Sr3Sc2TeO9 in P63mc by ML-DFT-r2SCAN → summed IR intensity ΣI_IR 12338 km/mol
FeAg₃Rb₂O₄ in Pnnm by ML-r²SCAN+U and HSE06 → summed IR intensity ΣI_IR 3713 km/mol
GaBeNd₃Se₇ in P6₃ by ML-r²SCAN and HSE06 → summed IR intensity ΣI_IR 4105 km/mol
Bi2Ge2O7 in Fd-3m by ML-r²SCAN and HSE06 → summed IR intensity ΣI_IR 11892 km/mol
Mo₂NdRbO₈ in P6₃/mmc by ML-DFT-r2SCAN → summed IR intensity ΣI_IR 8867 km/mol
Ba₁₀S₂O₃F₁₀ in I4/mmm by ML-r²SCAN+rVV10 and r²SCAN → summed IR intensity ΣI_IR 8697 km/mol
K3AlO3 in P21/c by ML-DFT-r2SCAN → summed IR intensity ΣI_IR 2751 km/mol
Ga₂Zn₃S₆ in R3 by ML-DFT-r2SCAN → summed IR intensity ΣI_IR 3312 km/mol